Machine-learning estimates, not calculations

scandium niobate (010) (P2/c)/lithium hexafluorozirconate (101̄0) (P3̄1m) interface | ML-r2SCAN+rVV10 | work of separation (WoS) 1.23 J/m2
palladium diarsenide (110) (Pa3̄)/Ti₄O₅(101) (I4/m) interface | ML-r2SCAN+rVV10 | work of separation (WoS) 2.91 J/m2
lanthanum lutetium oxide (100) (Pnma)/sodium sulfide (110) (Fm3̄m) interface | ML-r2SCAN+rVV10 | work of separation (WoS) 0.89 J/m2
TiP₂S₆(100) (Fdd2)/Ge₂ON₂(110) (Cmc2₁) interface | ML-r2SCAN+rVV10 | work of separation (WoS) 0.43 J/m2
titanium nitride (001) bonded to β-gallia-structured gallium oxide (010) | ML-r2SCAN+rVV10 (remark: this method failed a lab check: a work of adhesion's change between two substrates) | interfacial cleavage energy 1.97 J/m2
barium hexafluorostannate (101̄0) (R3̄)/bismuth vanadate (010) (C2/c) interface | ML-r2SCAN+rVV10 | work of separation (WoS) 0.51 J/m2
cobalt(111) (Fm3̄m)/RbLaO₂(101̄4) (R3̄m) interface | ML-r2SCAN+rVV10 (remark: this method failed a lab check: work of separation) | work of separation (WoS) 0.79 J/m2
gold(111) (Fm3̄m)/lanthanum bismuthide (100) (Fm3̄m) interface | ML-r2SCAN+rVV10 | work of separation (WoS) 1.54 J/m2